Estimates, from a fitted model

ML-estimated bulk modulus [GPa]:
Ba₂MnCoSb₃, 40.9
YbScSe₃, 63
BaCrPbAs₃O₁₂, 61
Ba(MnSb₃)₄, 54
AgBr0.96I0.04 (space group Fm-3m), 38.6
Fe₁.₈₃Mg₀.₁₇O₄Si, 145
YbMn₂Bi₂, 39.2
K₃InO₂, 26.6
Sr₀.₆₅Ca₀.₃₅FeO₂, 100
AsTe0.736Se0.184, 43.6
Ba₀.₉₄Yb₀.₀₆SrFe₄O₈, 87
LiCoCu, 81
PRhO4, 85
KMgI₃, 15.8
Ag₂Mn₃Mo₃O₁₆, 91
Ir5C4, 301
NaNbP₂O₈, 34.0
W₀.₈Mo₀.₂, 305
Cs2SeBr6, 14.1
Fe₀.₉₉₇₅Cl₀.₀₅₂₅Te, 31.9
Ce₃InC₀.₈₅₉₃Sn₀.₀₇₄₇N₀.₀₂₅, 57
Cd₁.₇₂Cs₀.₈₃Se₀.₃₄Te₁.₆₆, 21.4
Ni₂Mo₃C₀.₆₈N₀.₃₂, 331
KEuCo₄As₄, 47.0